Compound, Space group, Case, Method, Remark, Result
GeSn (Sn content 3.125%)–SiGe (Ge content 75%) heterointerface (substrate: Ge(110)), -, -, ML-HSE06 with spin–orbit coupling, this method failed a lab check, conduction band offset (Si0.25Ge0.75 relative to Ge0.96875Sn0.03125) 0.04 eV
Mg3TiO4, I4/mmm, -, ML-r2SCAN+U, -, heat of formation -2.88 eV per atom
Mn3Cr3Se8(10-14), "R-3m, rhombohedral", -, ML-r2SCAN, -, E_vac − EF 5.36 eV
non-crystalline Ga23Si15S62, -, -, ML-r2SCAN+D3, a learned potential made the glass, predicted electronic gap not counting tail states 2.51 eV
non-crystalline Si0.46Ta0.29Al0.16Y0.09O1.545N0.316, -, -, an ML model of a learned potential, -, density 4.42 g/cc
La3O4I, "P4/mmm, tetragonal", -, ML-r2SCAN, -, effective hole mass 1.67 mₑ
Fm-3m Ag(100)/Im-3 IrSb3(110) interface, -, -, ML-r2SCAN+rVV10, this method failed a lab check, work of separation 1.66 J m⁻²
TiSn7O16, Immm, Al on Sn's site, ML-r2SCAN with HSE06 band edges, further charges may be stable, (-/0) CTL above the VBM 0.79 eV
Cmcm TaB(010)/Fm-3m Rb3Sb(100) interface, -, -, ML-r2SCAN+rVV10, this method failed a lab check, work of separation 0.86 J m⁻²
Mg3SrO4, "Pm-3m, cubic", "Se interstitial defect (Se_i), defect formation energy minimized over growth conditions", ML-r2SCAN with HSE06 band edges, further charges may be stable, E_form (EF at midgap) 5.62 eV
Zr4AgSe2, "I4/mmm, tetragonal", -, ML-r2SCAN, -, B0 100 GPa
Ag3Hf on amorphous HfO2, -, -, ML-r2SCAN, a learned potential made the glass, work of adhesion Wad for rigid separation 1.61 J m⁻²
amorphous Al2O3 covered by Zr3Os, -, -, ML-r2SCAN, a learned potential made the glass, work of adhesion Wad for rigid separation 3.34 J m⁻²
Ta7NbAu24, "R-3m, rhombohedral", -, ML-r2SCAN, -, average linear thermal expansion coefficient at 300 K 12.4 10⁻⁶/K
Pd8Ir, I4/mmm, -, ML-r2SCAN, -, B0 197 GPa
non-crystalline 41.8Al2O3–49.6SiO2–8.5CaO (mol%), -, -, an ML model of a learned potential, -, density 2.65 g/cc
C18H13BrO2S, "P21, monoclinic", -, ML-r2SCAN+rVV10, -, B0 11.2 GPa
"Fm-3m TiN(100)/I4/mcm Hf2Ge(112) interface, lattice match 2", -, -, ML-r2SCAN+rVV10, this method failed a lab check, work of separation 2.39 J m⁻²
KZn2Cl5, "P21/m, monoclinic", -, ML-r2SCAN+rVV10, -, "average lattice thermal conductivity κL at 300 K without isotope scattering (Boltzmann transport equation, r2SCAN) 0.49 W/m-K"
Fe8H12CuN2O8S2, "P21/c, monoclinic", -, ML-r2SCAN+rVV10, -, effective hole mass 17.9 mₑ
Sr12InCu2Pt2, Immm, -, ML-r2SCAN, -, B0 21.8 GPa
TaN(110)–1L-InSe interface, -, -, ML-r2SCAN+rVV10, -, work of adhesion W_adh for rigid separation 4.00 J m⁻²
KBaBi, "P4/nmm, tetragonal", -, ML-r2SCAN, -, ε∞ (r2SCAN) 7.13
P63/mmc PdTe(10-10) contact on I41/amd TiO2(101), -, -, ML-r2SCAN+rVV10 with HSE06 band edges, this method failed a lab check, Ec − EF at the interface 0.45 eV